| formula | space group | method | θ_D (from mean phonon frequency) [K] |
|---|---|---|---|
| Ba₆V₅Te₂O₁₁ | Pmmn, #59 | ML-r2SCAN+rVV10 | 517 |
| Bi(CO₃)Cl | P6̄2c, #190 | ML-r2SCAN+U | 865 |
| Mg6TiCo4SnO18 | P63/mmc | ML-r2SCAN+U | 801 |
| ZrB | I4₁md, #109 | ML-DFT (r2SCAN) | 664 |
| Cs₃LuBPO₇ | P1̄, #2 | ML-DFT (r2SCAN) | 756 |
| Hf₂GeC | P6₃/mmc, #194 | ML-DFT (r2SCAN) | 481 |
| La₃Ru₄Ge₄ | I4̄3m, #217 | ML-DFT (r2SCAN) | 283 |
| Lu(HCO2)3 | R3m | ML-DFT (r2SCAN) | 1625 |
| AsCu₄Sn | F4̄3m, #216 | ML-DFT (r2SCAN) | 248 |
| Y3Pd4Ge4 | Pnma | ML-DFT (r2SCAN) | 271 |
| PdOS | Pba2, #32 | ML-r2SCAN+rVV10 | 623 |
| LaTeF | P6₃/mmc, #194 | ML-r2SCAN+U | 287 |
| Sr4Nb2TeO12 | R3m | ML-DFT (r2SCAN) | 634 |
| BaLu2Si3O10 | P21/m | ML-DFT (r2SCAN) | 845 |
| Nb₂Co₂AlSb | I4̄2d, #122 | ML-DFT (r2SCAN) | 426 |
| C7H5N3O | P21/c | ML-DFT (r2SCAN) | 2065 |
| K3NaSr2S4O16 | P-31c | ML-DFT (r2SCAN) | 843 |
| CoSeF₆ | P1̄, #2 | ML-r2SCAN+U | 521 |
| beta-Be | - | ML-DFT (r2SCAN) | 863 |
| Cd₂FeNbO₆ | R3, #146 | ML-r2SCAN+U | 610 |
| Cu₂MgSe₂ | P3̄m1, #164 | ML-r2SCAN+rVV10 | 267 |
| Cd₂MgO₃ | I4/mmm, #139 | ML-DFT (r2SCAN) | 517 |
| BaAlSbS4 | P21/m | ML-DFT (r2SCAN) | 387 |
| ZrNCl | Pmmn | ML-r2SCAN+rVV10 | 591 |